These calculated values have been blurred a little, so none is exact

When a defect pair of S substituting for C and a native C interstitial in 4H-silicon carbide is calculated with approximate HSE (remark: S_C–C_i(+3) is lower with its parts further apart; the host may rearrange around S_C–C_i(+3); S_C–C_i(+2) is lower with its parts further apart), the triple donor level (3+/2+) above E_v is 0.81 eV. When interstitial Ni in diamond cubic Si (space group Fd-3m) is calculated with approximate HSE (remark: at or just beyond a band edge in HSE06), the donor level (1+/0) above E_v is 0.07 eV. When a defect pair of Al substituting for Zr and C substituting for O in HZO (space group Pc) (ordered arrangement of the alloy atoms) is calculated with approximate HSE, the transition level (0/3−) above E_v is 3.83 eV. We ran approximate HSE on a defect pair of Hf substituting for In and a missing Ga atom in IGZO (space group P2/m) (ordered arrangement of the alloy atoms) (remark: Hf_In–v_Ga can rearrange into a lower defect) and found that its double acceptor level (1−/2−) above E_v is 1.7 eV.